Approximate values from a learned model for known or invented materials (not simulated directly):

Compound & Space group & Theory & Small-sphere absorption in water over the 700–1350 nm range [μm²/μm³] \\
\hline
BaLa2Ir4Ga2 & C2/m & ML-r2SCAN & 5.27 \\
Zr6NiSn2 & P-62m & ML-r2SCAN & 5.22 \\
LaSMgF & P4/nmm & ML-r2SCAN & 12.3 \\
YRhSb2 & P4/nmm & ML-r2SCAN & 4.81 \\
In2SnSb3 & P2_1/m & ML-r²SCAN+rVV10 & 2.63 \\
tetragonal Rh2CoSb & - & ML-r2SCAN & 5.14 \\
ScZnSi & P-62m & ML-r2SCAN & 4.16 \\
Ti4Nb4Pt & P-3m1 & ML-r2SCAN & 3.42 \\